## BBaO4Sn in R3c
ML-r²SCAN results
conduction-band effective mass: 1.48 m₀

## NaGdW2O8 in C2/c
ML-r2SCAN+U results
conduction-band effective mass: 4.6 m₀

## Fe2W2MoO12 in C2/c
ML-r2SCAN+U results
conduction-band effective mass: 11.7 m₀

## C22H34Cu2I2O4Te4 in C2/m
ML-r2SCAN+rVV10 results
conduction-band effective mass: 4.2 m₀

## AcCuIrLuSe5 in P-4
ML-r2SCAN+rVV10 results
conduction-band effective mass: 0.53 m₀

## samarium lanthanum oxide (Sm3LaO6) in Pnma
ML-r²SCAN results
conduction-band effective mass: 0.99 m₀

## KMnO8SW in P-1
ML-r²SCAN results
conduction-band effective mass: 7.2 m₀

## BaIn2O4 in Cccm
ML-r2SCAN+rVV10 results
conduction-band effective mass: 0.31 m₀